Estimated by a model fitted to DFT

ML-predicted HSE06 hybrid DFT predicts that the Ag–B complex (Ag_Si–B_Si) in 4H-silicon carbide has a binding energy (positive if they attract) (Ag_Si(0) + B_Si(-1) → Ag_Si–B_Si(-1)) of 0.54 eV.
ML-predicted HSE06 hybrid DFT predicts that the C–Ta complex (C_N–Ta_Si) in beta-silicon nitride has a binding energy (positive if they attract) (C_N(-1) + Ta_Si(0) → C_N–Ta_Si(-1)) of 0.11 eV.
ML-estimated HSE06 hybrid DFT gives Na on Al's site next to Sn on Al's site in α-Al2O3 (R-3c) a binding energy (positive if they attract) (between neutral defects) of 5.54 eV.
ML-predicted HSE06 hybrid DFT gives the Al–Na complex (Al_Si–Na_i) in diamond cubic silicon a binding energy (positive if they attract) (between neutral defects) of 1.71 eV.
ML-HSE06 hybrid DFT gives the C–O complex (C_O–O_i) in alpha-quartz silica (P3221, No. 154) a binding energy (positive if they attract) (Fermi level at the conduction band's bottom) of -2.24 eV.
surrogate HSE06 hybrid DFT predicts that the Sn–Be complex (Sn_Hf–Be_i) in baddeleyite-type hafnia has a binding energy (positive if they attract) (Sn_Hf(0) + Be_i(+2) → Sn_Hf–Be_i(+2)) of 0.22 eV.
ML-predicted HSE06 hybrid DFT gives Mo on Ga's site next to O on N's site in wurtzite GaN (P63mc) a binding energy (positive if they attract) (Mo_Ga(0) + O_N(+1) → Mo_Ga–O_N(+1)) of 0.33 eV.
ML-predicted HSE06 hybrid DFT predicts that the Ta–Cl complex (Ta_Sn–Cl_i) in rutile tin dioxide (P42/mnm, No. 136) has a binding energy (positive if they attract) (Fermi level at mid-gap) of -0.12 eV.
ML-predicted HSE06 hybrid DFT gives N on O's site next to interstitial Na in monoclinic ZrO2 (P21/c) a binding energy (positive if they attract) (Fermi level at the host's own trapped hole's level) of -0.29 eV.
ML-estimated HSE06 hybrid DFT gives Hf on Sn's site next to interstitial Li in α-SnO (P4/nmm) a binding energy (positive if they attract) (between neutral defects) of 0.06 eV.
ML-HSE06 hybrid DFT gives the Sn–Sn complex (Sn_Zn–Sn_Zn) in sphalerite zinc telluride a binding energy (positive if they attract) (Sn_Zn(+2) + Sn_Zn(+2) → Sn_Zn–Sn_Zn(+4)) of -1.03 eV.
ML-estimated HSE06 hybrid DFT predicts that the Ag–Ga complex (Ag_Mo–Ga_S) in molybdenite (molybdenum disulphide) (P63/mmc, No. 194) has a binding energy (positive if they attract) (Ag_Mo(-1) + Ga_S(0) → Ag_Mo–Ga_S(-1)) of 1.33 eV.